Note: every value here is a machine-learned estimate of the named method's result; none was calculated or measured. Some random noise has been added.

In the case of the 1NN complex of Re at a site normally held by Al with Cr on the Al sublattice in θ-Al2O3, the binding energy (separated minus paired, all defects neutral) from ML-HSE06 is about 2.33 eV.
Within the ML-HSE06 approximation, the pair binding energy (neutral charge states, negative if unbound) for one Sc atom in an interstitial position and Se substituting for O on neighbouring sites in HfO2 (P21/c) takes the value 0.4 eV.
For the defect-defect binding energy for wurtzite AlN containing a single La atom replacing Al and the Ag_i defect as nearest neighbours (remark: all defects neutral), the ML-HSE06 value is about 0.70 eV.
Method: ML-HSE06; property: binding energy (neutral pair relative to its separate neutral parts, positive if bound); structure: a defect pair in α-Al2O3 with Ni at a site normally held by Al next to the C_i defect; value: 2.72 eV.
Note that the ML-HSE06 neutral-state binding energy for the first-neighbour pair formed by an extra Cu atom between lattice sites and B on the Cd sublattice in CdTe (F-43m) is about 0.5 eV.
For a system consisting of bulk hexagonal BN with an interstitial Cr atom sitting right next to the Co_i defect (remark: all defects neutral), the ML-HSE06 pair binding energy is about 2.0 eV.
The predicted defect-pair binding energy for the nearest-neighbour configuration of an extra Cr atom between lattice sites and substitutional Ru on the Zn site in ZnS (remark: all defects neutral), using ML-HSE06, is 3.1 eV.
